| Crystal | Symmetry | Theory | Remark | Result |
|---|---|---|---|---|
| monoclinic YTh6Tl3In2Sn | C2, No. 5 | ML-DFT (r2SCAN) | without LO-TO splitting | highest Γ-point phonon frequency 147 1/cm |
| trigonal Ba3Zr5NbAl12Ni3 | P-3m1, No. 164 | ML-r2SCAN, from the Fermi surface | - | directionally averaged Drude plasma energy 2.31 eV |
| tetragonal SrBrF | P4/nmm, No. 129 | ML-DFT (r2SCAN) | without LO-TO splitting | highest Γ-point phonon frequency 297 1/cm |
| tetragonal MgGe2O6 | P42/mnm, No. 136 | ML-r2SCAN, quasi-harmonic to first order | - | r2SCAN-calculated average linear thermal expansivity at room temperature 5.8 ppm/K |
| Sc6Nb3Pb2N4 | Pm-3m | ML-DFT (PBEsol) | - | K_0 144 GPa |
| Si/Si1−xGex (x = 0.1875) heterojunction on a (110) Ge substrate | - | ML-HSE06 + spin-orbit coupling | this method failed a lab check | valence band offset of the first layer with respect to the second layer -0.10 eV |
| triclinic C4H14N2O10Sn2V2 | P-1, No. 2 | ML-r2SCAN+U+rVV10 | without LO-TO splitting | highest Γ-point phonon frequency 3530 1/cm |
| monoclinic Mg2Ti3ZnF18 | P21/m, No. 11 | ML-r2SCAN+U | - | m_h* 15.1 m_0 |